Approximate values from a learned model for materials that may not exist

[ML-r2SCAN meta-GGA] Ba8PtTi2O14 (space group C2/m): mean electron mass = 2.9 m_e
[ML-r2SCAN meta-GGA] hexagonal HoTeF (space group P6_3/mmc), (10-11) face (remark: 4f levels left out): ionization energy = 5.19 eV
[ML-r2SCAN+rVV10] 57ZrO2·23.2Sc2O3·9.3La2O3·10.6TiO2 glass (remark: a learned potential made the glass): formation energy = -3.71 eV/atom
[ML-r2SCAN meta-GGA] Ta0.6Si0.28Mg0.12O0.872N0.872 glass (remark: a learned potential made the glass): static dielectric constant = 17.7
[ML-r2SCAN meta-GGA] amorphous SiO2/HfO2 interface modified by an oxide layer of 75 at.% B and 25 at.% Ca on a cation basis (remark: a learned potential made the glass; this method failed a lab check; the HfO2 is largely crystalline): threshold shift = -0.463 V
[ML-r2SCAN meta-GGA] glassy Al68Ca5Si6P21 (remark: a learned potential made the glass; the modulus is about 15% above a fully relaxed glass's): Young's modulus = 82 GPa
[ML-r2SCAN meta-GGA] trigonal Zr2Hf3Pt3Cu2Sn2As3 (space group P3m1), (11-20) face: work function = 4.15 eV
[ML-r2SCAN with HSE06 band edges] cubic ZnAl2O4 (space group Fd-3m), zinc on the aluminum site (remark: further charges may be stable): transition level above valence band (0/-1) = 1.73 eV
[ML-r2SCAN meta-GGA] 43HfO2·40.7ZrO2·16.3Al2O3 glass (remark: a learned potential made the glass): static dielectric constant = 18.1
[ML-r2SCAN meta-GGA] orthorhombic HfTa2AlN (space group Cmcm), (130) face: work function = 4.18 eV
[ML-r2SCAN meta-GGA] orthorhombic Y3CoGe7 (space group Amm2): plasma frequency = 3.49 eV
[ML-r2SCAN meta-GGA] Rh2IrInB (space group P4/mmm): plasma frequency = 3.44 eV
[ML-r2SCAN+U] trigonal CaSrNiTi3O9 (space group P3), at 300 K: isotopically pure lattice thermal conductivity = 3.4 W/(m K)
[ML-r2SCAN+rVV10] Au(111)/1L-Bi2Se3 junction: unrelaxed work of separation = 0.64 J/m²
[ML-r2SCAN+rVV10] monoclinic RbCeZnSe3 (space group Pm): hole mass = 26.4 m_e
[ML-r2SCAN meta-GGA] hexagonal BeS (space group P6_3mc) (remark: without LO-TO splitting): top optical phonon = 634 cm-1
[ML-r2SCAN+rVV10] amorphous As19Ge3Sn78 (remark: a learned potential made the glass): Young's modulus = 44.0 GPa
[ML-r2SCAN meta-GGA] tetragonal Ta4FeSi (space group P4/mcc): plasma frequency = 2.07 eV
[ML-HSE06 hybrid DFT] monoclinic C7H4AgAtO3 (space group P2_1/c): estimated band gap = 3.19 eV
[ML-r2SCAN meta-GGA] monoclinic K4AlRePH9 (space group P2_1/c), (10-2) face: surface energy = 0.21 J/m2
[ML-r2SCAN meta-GGA] Ta18Si49C19H14 glass (density 2.528 g/cm³) (remark: a learned potential made the glass): static dielectric constant = 17.0
[an ML model of the study of a defect (r2SCAN, against HSE06's band edges)] Ba2ZnO3 (space group C2/c), interstitial Rh (remark: further charges may be stable): defect's formation energy in mid-gap, under the growth that favours it = 3.86 eV
[ML-HSE06 hybrid DFT] MgCO3 (space group R-3c), N on O's site (remark: further charges may be stable): transition level above valence band (0/-1) = 3.51 eV
[ML-r2SCAN meta-GGA] orthorhombic La3Co4Si4 (space group Immm), (101) face: surface energy = 1.27 J/m2